Machine-learning estimates, not calculations

cubic Laves phase LuIr2(110) deposited on B2 NdHg(110) / ML-r2SCAN+rVV10 / work of interfacial separation 3.47 J m⁻²
R-3 CaPdF6(11-20) on P42/mmc PtS(110) / ML-r2SCAN+rVV10 / work of interfacial separation 0.8 J m⁻²
P42/mnm IrO2(101) on Pmc21 InGaN2(010) [wurtzite (10-10)] / ML-r2SCAN+rVV10 (remark: this method failed a lab check: work of separation) / work of interfacial separation 1.73 J m⁻²
hexagonal yttrium disilicide (10-10) deposited on hexagonal titanium(10-10) / ML-r2SCAN+rVV10 / work of interfacial separation 3.47 J m⁻²
hexagonal gallium nitride (10-10) deposited on orthorhombic germanium difluoride (101) / ML-r2SCAN+rVV10 / work of interfacial separation 1.24 J m⁻²
cubic boron phosphide (110) deposited on rhombohedral boron subarsenide (10-11) / ML-r2SCAN+rVV10 / work of interfacial separation 3.51 J m⁻²
tetragonal InGaSb2(001) [zincblende (100)] deposited on cubic rubidium hydride (100) / ML-r2SCAN+rVV10 / work of interfacial separation 0.55 J m⁻²
I4/mcm Ta2Ni(110) on Im-3m Li(110) / ML-r2SCAN+rVV10 / work of interfacial separation 2.3 J m⁻²
cubic LuPd(110) deposited on rhombohedral NaScO2(10-14) / ML-r2SCAN+rVV10 (remark: this method failed a lab check: work of separation) / work of interfacial separation 1.29 J m⁻²
tetragonal tin(101) deposited on rhombohedral RbErO2(10-14) / ML-r2SCAN+rVV10 (remark: this method failed a lab check: work of separation) / work of interfacial separation 0.66 J m⁻²
interface between scandium(0001) and tin monoxide (001) / ML-r2SCAN+rVV10 (remark: this method failed a lab check: a work of adhesion's change between two substrates) / work of separation (WoS) 1.25 J m⁻²
tetragonal chromium dioxide (110) deposited on α-W(110) / ML-r2SCAN+rVV10 / work of interfacial separation 2.98 J m⁻²
orthorhombic bismuth tantalate (010) deposited on hexagonal potassium arsenide (0001) / ML-r2SCAN+rVV10 / work of interfacial separation 1.42 J m⁻²
P63/mmc V2GaC(10-10) on P4/nmm BaHCl(001) / ML-r2SCAN+rVV10 (remark: this method failed a lab check: work of separation) / work of interfacial separation 0.37 J m⁻²
cubic ruthenium aluminide (100) deposited on β-Co(110) / ML-r2SCAN+rVV10 / work of interfacial separation 4.29 J m⁻²
cubic YMg(110) deposited on rutile-type ruthenium dioxide (110) / ML-r2SCAN+rVV10 / work of interfacial separation 5.76 J m⁻²